At the ML-r²SCAN+rVV10 with HSE06 band edges level, a CaTi2O4(001) [Cmcm] contact on CdSe(10-10) [P63mc] (remark: this method failed a lab check) shows an n-type Schottky barrier of -0.33 eV.
At the ML-r²SCAN+rVV10 with HSE06 band edges level, Pa-3 PdSb2(110) on R-3 La4Ti3O12(0001) (remark: this method failed a lab check) shows an n-type Schottky barrier of 1.25 eV.
At the ML-r²SCAN+rVV10 with HSE06 band edges level, a Tb(10-11) [P63/mmc] contact on Bi4Ge3O12(100) [I-43d] (remark: this method failed a lab check; 4f levels left out) shows an n-type Schottky barrier of 1.22 eV.
At the ML-r²SCAN+rVV10 with HSE06 band edges level, a Mo2N(001) [I41/amd] contact on NdGaO3(001) [Pnma] (remark: this method failed a lab check; 4f levels left out) shows an n-type Schottky barrier of 1.82 eV.
According to ML-r²SCAN+rVV10 with HSE06 band edges, a C(0001) [P63/mmc] contact on AlGaAs2(112) [P-4m2] [zincblende (110)], coincidence cell 2 (remark: this method failed a lab check) has an n-type Schottky barrier of 0.82 eV.
At the ML-r²SCAN+rVV10 with HSE06 band edges level, a Nb2Se(001) [C2/m] contact on CdSe(110) [F-43m], coincidence cell 2 (remark: this method failed a lab check) shows an n-type Schottky barrier of -0.17 eV.
According to ML-r²SCAN+rVV10 with HSE06 band edges, Cmcm YSi(001) on P63mc AlN(11-20) (remark: this method failed a lab check) has an n-type Schottky barrier of 2.41 eV.
At the ML-r²SCAN+rVV10 with HSE06 band edges level, a TiSb2(101) [I4/mcm] contact on Sb2Te2Se(0001) [R-3m], coincidence cell 2 (remark: this method failed a lab check) shows an n-type Schottky barrier of -0.24 eV.
At the ML-r²SCAN+rVV10 with HSE06 band edges level, an Ag(111) [Fm-3m] contact on CaIn2P2(0001) [P63/mmc], coincidence cell 2 (remark: this method failed a lab check) shows an n-type Schottky barrier of 1.19 eV.
At the ML-r²SCAN+rVV10 with HSE06 band edges level, a ZrN(100) [Fm-3m] contact on Bi2Te2S(0001) [R-3m] (remark: this method failed a lab check) shows an n-type Schottky barrier of -0.97 eV.
According to ML-r²SCAN+rVV10 with HSE06 band edges, a Ru(0001) [P63/mmc] contact on Cu2CdSnTe4(001) [I-42m] (remark: this method failed a lab check) has an n-type Schottky barrier of 0.21 eV.
According to ML-r²SCAN+rVV10 with HSE06 band edges, Pm-3m LaB6(111) on P63mc CdS(11-20) (remark: this method failed a lab check) has an n-type Schottky barrier of 0.13 eV.
According to ML-r²SCAN+rVV10 with HSE06 band edges, a Pt(100) [Fm-3m] contact on Ga4S3(010) [Pnnm] (remark: this method failed a lab check) has an n-type Schottky barrier of 0.90 eV.
According to ML-r²SCAN+rVV10 with HSE06 band edges, a TiAlN2(001) [P4/mmm] [rock salt (100)] contact on Ba2ZnO3(001) [C2/c] (remark: this method failed a lab check) has an n-type Schottky barrier of 0.30 eV.
According to ML-r²SCAN+rVV10 with HSE06 band edges, an Ir3Ge7(110) [Im-3m] contact on BaMgF4(010) [Cmc21], coincidence cell 2 (remark: this method failed a lab check) has an n-type Schottky barrier of 3.22 eV.
According to ML-r²SCAN+rVV10 with HSE06 band edges, P4/mbm YB4(001) on F-43m BAs(110) (remark: this method failed a lab check) has an n-type Schottky barrier of 1.39 eV.